Surrogate-model predictions

## P21/m TiS3(001) on P-3m1 SrZn2As2(10-11)
ML-predicted r²SCAN+rVV10 results
work of separation: 0.46 J/m²

## HfB₂(0001) (P6/mmm) on a LaRh(010) (Cmcm) substrate
ML-predicted r²SCAN+rVV10 results
work of separation: 3.1 J/m²

## Ta₃B₂(100) (P4/mbm) on a FeCo(110) (Pm-3m) substrate
ML-predicted r²SCAN+rVV10 results
work of separation: 4.97 J/m²

## interface between Ga(010) and ReB₂(11−20)
ML-predicted r²SCAN+rVV10 results
remark: this method has passed no lab check, and failed one on pairs that react
work of separation: 3.13 J/m²